As44Sb56 glass (at.%); an ML model of a learned potential; density: 5.62 g/cm3
amorphous Sb20Te64Se16; an ML model of a learned potential; density: 5.80 g/cm3
(SiO2)0.611(Al2O3)0.306(Y2O3)0.083 glass; an ML model of a learned potential; density: 2.84 g/cm3
(TiO2)0.48(MgO)0.43(GeO2)0.09 glass; an ML model of a learned potential; density: 3.89 g/cm3
amorphous Ge32Sb24Te31S13; an ML model of a learned potential; density: 5.27 g/cm3
(Al2O3)0.301(MgO)0.479(SiO2)0.151(Sc2O3)0.068 glass; an ML model of a learned potential; density: 2.93 g/cm3
(SiO2)0.889(Al2O3)0.111 glass; an ML model of a learned potential; density: 2.25 g/cm3
Ga75S25 glass (at.%); an ML model of a learned potential; density: 4.32 g/cm3
Si0.74Al0.2Ti0.06O1.527N0.249 glass; an ML model of a learned potential; density: 2.46 g/cm3
Ge33Sb10Se28S29 glass (at.%); an ML model of a learned potential; density: 4.05 g/cm3
Bi20Ge6Te74 glass (at.%); an ML model of a learned potential; density: 5.82 g/cm3
amorphous Si40La35Al25 oxynitride with 31% N; an ML model of a learned potential; density: 4.34 g/cm3
amorphous As74Mg21Zr5 oxide; an ML model of a learned potential; density: 3.60 g/cm3
amorphous Ta59Mg33Ir8 oxynitride with 8% N; an ML model of a learned potential; density: 6.09 g/cm3
amorphous As19Te62Se19; an ML model of a learned potential; density: 5.34 g/cm3
Si0.86Mg0.14O0.989N0.581 glass; an ML model of a learned potential; density: 2.65 g/cm3